According to an ML model of a dielectric-dependent hybrid+SOC, NaTa0.5Nb0.5O3/Ca0.5Pb0.5ZrO3 on SrHf0.25Ti0.75O3(001) (remark: this method failed a lab check) has a conduction band discontinuity ΔE_c (positive if higher in Ca₀.₅Pb₀.₅ZrO₃) of 1.74 eV.
At the ML model of a dielectric-dependent hybrid+SOC level, the interface of β-Ga₁.₂₅Al₀.₇₅O₃ with β-Ga₀.₇₅Al₁.₂₅O₃, (−201) orientation, at the in-plane lattice constant of β-AlGaO₃ (remark: this method failed a lab check) shows a conduction band discontinuity ΔE_c (positive if higher in β-Al₁.₂₅Ga₀.₇₅O₃) of 0.48 eV.
At the ML model of a dielectric-dependent hybrid+SOC level, β-Al1.25Ga0.75O3/β-Ga2O3 on β-Al0.25Ga1.75O3(010) (remark: this method failed a lab check) shows a conduction band discontinuity ΔE_c (positive if higher in β-Ga₂O₃) of -1.31 eV.
According to an ML model of a dielectric-dependent hybrid+SOC, the interface of β-Al₀.₂₅In₀.₂₅Ga₁.₅O₃ with β-Ga₀.₇₅Al₁.₂₅O₃, (010) orientation, at the in-plane lattice constant of β-In₀.₂₅Ga₁.₇₅O₃ (remark: this method failed a lab check) has a conduction band discontinuity ΔE_c (positive if higher in β-Al₁.₂₅Ga₀.₇₅O₃) of 1.19 eV.